# Learned estimates of DFT results for materials that may not exist (not first-principles results)

ML-r²SCAN run on amorphous Fe48Si22Nb18B12 (remark: a learned potential made the glass) finished: mean nearest-neighbour bond distance = 2.580 angstrom
ML-r²SCAN+U+rVV10 run on monoclinic VLiRb2I6 [C2/m, #12] finished: Debye temperature ΘD based on the mean phonon frequency ⟨ω⟩ = 173 K